Cu2WS4 (001) (I-42m) covered by TlSbTe2 (0001) (R-3m) was studied in ML-r²SCAN+rVV10 with HSE06 band edges, where its valence offset (film less substrate) equals 2.06 eV.

Within ML-DFT (r2SCAN), Ti2GaSr3O9(0001) surface (P-3m1, trigonal) is found to have a surface energy of 1.29 J/m2.

Within ML-DFT (r2SCAN), Ca in Pt at 600 K is found to have a free energy of segregation to grain boundaries of -0.81 eV.

Ti3Cu/ZrO2, with 7 O/nm² at the interface was studied in ML-DFT (r2SCAN) (remark: a learned potential made the glass; this method failed a lab check), where its effective work function equals 3.69 eV.

Within ML-HSE06 with spin–orbit coupling, the junction between AlGaAs (Al content 31.25%) and InAlP (In content 37.5%), coherently strained to (001)-oriented ZnS0.875Se0.125 (remark: this method failed a lab check) is found to have a hole barrier from the first layer into the second of 0.73 eV.

Cu3Al (100) (Pmmn) on Cs2O (10-14) (R-3m), coincidence cell 3 was studied in ML-r²SCAN+rVV10 (remark: this method failed a lab check), where its work of separation equals 0.96 J/m².

β-Al0.25In0.5Ga1.25O3/β-Al0.25Ga1.75O3 on β-Ga2O3(001) was studied in an ML model of a dielectric-dependent hybrid with spin–orbit coupling (remark: this method failed a lab check), where its hole barrier from the first layer into the second equals 0.18 eV.

Ti3Sn2Na4O10(0 0 1) surface (C2/c, monoclinic) was studied in ML-r²SCAN+U, where its ionization energy equals 4.32 eV.